Estimates for ideal, clean interfaces

1. hexagonal Ho(0001)/cubic BP(111)B interface: ML-estimated r2SCAN+rVV10 (remark: this method failed a lab check: work of separation) work of separation W_sep 3.5 J/m2
2. Fm-3m Pd(110) on Cmm2 V2MoO8(010): ML-estimated r2SCAN+rVV10 (remark: this method failed a lab check: work of separation) work of separation W_sep 1.7 J/m2